vanadium monotelluride in P6_3/mmc, #194 / ML-r2SCAN / Debye temperature θD from the average phonon frequency 284 K
CoV3(PO4)6 in P1, #1 / ML-r2SCAN / Debye temperature θD from the average phonon frequency 970 K
Ba2ErFeO5 in P2_1/c, #14 / ML-r2SCAN+U / Debye temperature θD from the average phonon frequency 514 K
Zn2ScNbO6 in R3, #146 / ML-r2SCAN / Debye temperature θD from the average phonon frequency 651 K